ML-r2SCAN+U gives NiCaGdSnN6 in F-43m, #216 an ωp of 2.78 eV.

ML-r2SCAN meta-GGA predicts that chromium iron iridium nitride (Cr2FeIrN) in Pmm2, #25 has an ωp of 3.15 eV.

ML-r2SCAN meta-GGA gives Y4C2Ga in Cmcm, #63 an ωp of 2.11 eV.

ML-r2SCAN meta-GGA gives Ca2NiIr3 in R-3m an ωp of 3.76 eV.

ML-r2SCAN meta-GGA gives La6Ag2CPb in P21/c, #14 an ωp of 1.47 eV.

ML-r2SCAN meta-GGA gives La3Pd2Pt7 in R-3m an ωp of 3.01 eV.

ML-r2SCAN meta-GGA predicts that intermetallic Zr5Nb5Ag2 in P-3m1, #164 has an ωp of 3.58 eV.

ML-r2SCAN+rVV10 predicts that barium gold antimonide (BaAuSb) in P-6m2, #187 has an ωp of 1.38 eV.

ML-r2SCAN meta-GGA gives ZnPtAg2 in R3m an ωp of 7.45 eV.

ML-r2SCAN meta-GGA predicts that La9Sn4Te3S in R3m, #160 has an ωp of 1.73 eV.

ML-r2SCAN meta-GGA gives intermetallic AgNd6Zn6 in Immm, #71 an ωp of 2.71 eV.

ML-r2SCAN meta-GGA gives intermetallic IrZn4 in Im-3m, #229 an ωp of 4.92 eV.